Within ML-HSE06, rhombohedral RaRuF₆ (space group #166) is found to have a high-frequency dielectric constant ε_∞ of 2.53.
the a-SiO₂/a-HfO₂ interface with Pr–Mo oxide interlayer (cation ratio 50:50) was studied in ML-r2SCAN (remark: a learned potential made the glass; this method failed a lab check; the HfO2 is largely crystalline), where its threshold voltage shift equals -0.407 V.
Within ML-r2SCAN+rVV10, monoclinic Pb₄O₂SeCl₂ (space group #12) is found to have a hole effective mass m_p* of 0.80 m_e.
the interface of β-Al₀.₂₅In₀.₂₅Ga₁.₅O₃ with β-Al₁.₅In₀.₅O₃ on β-Ga₂O₃(001) was studied in an ML model of a dielectric-dependent hybrid+SOC (remark: this method failed a lab check), where its conduction band lineup (β-Al₁.₅In₀.₅O₃ measured from β-Al₀.₂₅In₀.₂₅Ga₁.₅O₃) equals 0.78 eV.
a-Si-Ti-La-O-N (cation ratio Si:Ti:La = 48:35:17, N/(N+O) = 0.3) was studied in an ML model of a learned potential, where its mass per unit volume equals 3.97 g/cm3.
HfSiO₄ with an Os₃Ta overlayer, interfacial oxygen 4.5 nm⁻² was studied in ML-r2SCAN (remark: a learned potential made the glass; this method failed a lab check), where its effective work function (EWF) equals 4.96 eV.
Within ML-HSE06, magnesium on the indium site (Mg_In) in monoclinic AgInTeO (space group #9) (remark: further charges may be stable) is found to have a transition level ε(-/0) measured from the VBM of 0.06 eV.
Within ML-HSE06, monoclinic CaO₂Cl₂ (space group #12) is found to have an estimated electronic band gap of 4.82 eV.
Within ML-r2SCAN, a (100) slab of tetragonal Ti₃Al₂ (space group #136) is found to have a surface energy σ of 1.95 J m-2.
Lead on the bismuth site (Pb_Bi) in orthorhombic bismuth triselenide (Bi₂Se₃) (space group #62) was studied in an ML model of the study of a defect (r2SCAN+rVV10, against HSE06's band edges) (remark: further charges may be stable), where its formation energy of the defect with the Fermi level at mid-gap, under growth conditions that favour it equals 0.28 eV.
Within an ML model of the study of a defect (r2SCAN, against HSE06's band edges), interstitial lithium (Liᵢ) in hexagonal zinc monoxide (ZnO) (space group #186) (remark: further charges may be stable) is found to have a formation energy of the defect with the Fermi level at mid-gap, under growth conditions that favour it of -0.33 eV.
triclinic Li₅Mn₃Ce₃GeO₁₂ (space group #2) was studied in ML-r2SCAN+U, where its high-frequency dielectric constant ε_∞ equals 4.47.
Within ML-r2SCAN, Ca solute in Pt at 500 K is found to have a grain boundary segregation free energy of -0.86 eV.
amorphous Ti87Si13 oxynitride with 29% N was studied in ML-r2SCAN+rVV10 (remark: a learned potential made the glass), where its energy of formation equals -2.70 eV per atom.
TbZn(110) grown on PrHg(100) was studied in ML-r2SCAN+rVV10 (remark: this method failed a lab check), where its work of separation W_sep equals 2.16 J m-2.
Within ML-r2SCAN+rVV10, monolayer WS2 on RhTe2 is found to have an unrelaxed work of adhesion of 0.30 J m-2.
Within ML-r2SCAN+rVV10 with HSE06 band edges, Ga(010) on Sr-terminated SrZrO₃(010) (orthorhombic perovskite type) is found to have an n-SBH of 1.49 eV.
Cu(111) on Hf-terminated SrHfO₃(010) (orthorhombic perovskite type) was studied in ML-r2SCAN+rVV10 (remark: this method failed a lab check), where its work of separation W_sep equals 1.17 J m-2.
monoclinic Ca₂InNbO₆ (space group #14) was studied in ML-PBEsol, where its E_f equals -2.71 eV per atom.
A (331) slab of cubic lutetium dihydride (LuH₂) (space group #225) was studied in ML-r2SCAN, where its surface energy σ equals 1.25 J m-2.
Bi solute in Ag at 700 K was studied in ML-r2SCAN, where its grain boundary segregation free energy equals -0.32 eV.
hexagonal ThMn₂Co₃ (space group #191) was studied in ML-r2SCAN, where its shear modulus μ equals 50 GPa.
Within ML-r2SCAN+rVV10 with HSE06 band edges, the V₈N(110)/trigonal La₂O₃(0001) interface (remark: this method failed a lab check) is found to have an n-SBH of 1.10 eV.
The (0001) surface of Mn2Co9Rh (space group P-3m1) was studied in ML-r2SCAN, where its electron work function equals 4.79 eV.